Surrogate-model predictions

compound	space group	case	method	result
wurtzite AlN	-	P_Al substitution paired with interstitial Cr	surrogate HSE06	binding energy of the pair in charge state +4 -1.75 eV
c-BN	-	complex of C at a B site and Ti in place of one B atom	surrogate HSE06	binding energy for C_B(+1) + Ti_B(-1) → C_B–Ti_B(0) 1.41 eV
tungstenite (WS2)	P63/mmc	complex of Na on the W site and Sc replacing a W atom	ML-HSE06	association energy for Na_W(-1) + Sc_W(-1) + h⁺ → Na_W–Sc_W(-1) 0.82 eV
corundum (Al2O3)	-	nearest-neighbor pair of Mo replacing an Al atom and substitutional Ge on the Al sublattice	ML-predicted HSE06	association energy for Ge_Al(-1) + Mo_Al(0) → Ge_Al–Mo_Al(-1) 0.44 eV
CuAu-I ordered InGaAs2	-	nearest-neighbor pair of a Mg atom occupying a Ga site and La at a Ga site, an ordered alloy	ML-predicted HSE06	association energy for La_Ga(0) + Mg_Ga(-1) → La_Ga–Mg_Ga(-1) -0.02 eV
polar orthorhombic HfO2	Pca21	O interstitial directly beside La occupying one Hf site	surrogate HSE06	E_B (neutral) 0.83 eV
rutile SnO2	-	nearest-neighbor pair of interstitial H and substitutional S on the O sublattice	ML-HSE06	binding energy (positive if they attract) (S_O(+6) + H_i(+1) → S_O–H_i(+7)) -1.47 eV
zinc-blende CdTe	-	Mg_Cd substitution paired with Zn on the Cd site	surrogate HSE06	energy gain upon Mg_Cd(0) + Zn_Cd(0) → Mg_Cd–Zn_Cd(0) 0.05 eV
rutile TiO2	-	vacancy of Ti next to interstitial Ni	ML-predicted HSE06	binding energy at E_F = the host's own trapped hole's level 0.89 eV
β-Ga2O3	C2/m	nearest-neighbor pair of interstitial Ga and Sn at a Ga site	ML-predicted HSE06	pair binding energy for a Fermi level at mid-gap -1.18 eV
cubic Sc2O3	-	W_Sc-C_i complex	surrogate HSE06	binding energy associated with W_Sc(+2) + C_i(+1) → W_Sc–C_i(+3) 0.5 eV
zinc-blende InP	-	single F interstitial in the first coordination shell of P on the In sublattice	surrogate HSE06	fixed-charge binding energy (q = -1) 0.51 eV